Estimates, from a fitted model

For each compound: ML-estimated polycrystalline Poisson's ratio; ML-estimated highest zone-centre phonon frequency [cm-1]
GaPt5 = 0.37, 209
TeCd2S = 0.36, 277
MnSiCu2 = 0.34, 289
Tl2IrSe = 0.34, 185
DyMn11.64Fe0.36 = 0.20, 338
KRbCdCl4 = 0.30, 264
Co8Ga16Sn30 = 0.28, 238
La2ZnCu9 = 0.33, 232